Properties predicted by machine learning for materials that may not exist:

AgNdS2 in R-3m
functional: ML-r2SCAN+rVV10
F_vib(298 K): -40 meV per atom

LaPtAsO in P4/nmm
functional: ML-r²SCAN
universal elastic anisotropy (AU): 0.99